Estimates from a network trained on simulations for possibly hypothetical materials

We ran an ML model of a dielectric-dependent hybrid+SOC on a sodium tantalate/KTa0.5Nb0.5O3 heterostructure (substrate: SrHf0.25Ti0.75O3(001)) (remark: this method failed a lab check) and found that its band offset CBM(KTa0.5Nb0.5O3) − CBM(NaTaO3) is -0.76 eV.